Compound	Symmetry	System	Theory	Ionization potential [eV]
monoclinic thallium metaphosphate (TlPO3)	P21/c	(1 0 0)-oriented surface, from the bulk band edges	ML-HSE06 hybrid DFT	6.83